Approximate values from a learned model for possibly hypothetical materials (not first-principles results).

- CdGe(BO3)2 (R-3), (10-14) surface: an ML model of the study of adsorption in HSE06+D4 (starting from r2SCAN's structures) adsorption energy of H2O by HSE06+D4 -1.2 eV
- Pd2ZnAl (Fm-3m), (100) surface: ML-RPBE adsorption energy of O by RPBE 0.0 eV
- TiUIr2 (P4/mmm), (1 0 1) facet: an ML model of the study of adsorption in HSE06+D4 (starting from r2SCAN+rVV10's structures) adsorption energy of CO by HSE06+D4 -2.2 eV
- VTcNi (I4mm), (1 1 0) facet: ML-RPBE adsorption energy of N by RPBE -1.4 eV
- SmCo2Te (P21/c), (1 0 -1) facet: an ML model of the study of adsorption in HSE06 (starting from r2SCAN+rVV10's structures) adsorption energy of C by HSE06 2.6 eV
- Ti3Co (Pm-3n), (1 0 0) facet: an ML model of the study of adsorption in HSE06 (starting from r2SCAN+rVV10's structures) adsorption energy of CO by HSE06 -3.3 eV
- TiSi2Ge (Fmm2), (111) surface: an ML model of the study of adsorption in HSE06 (starting from r2SCAN's structures) adsorption energy of CO by HSE06 -1.0 eV
- K8Ta6In11SbPt (Pm-3), (3 1 2) facet: ML-RPBE adsorption energy of COOH by RPBE -1.4 eV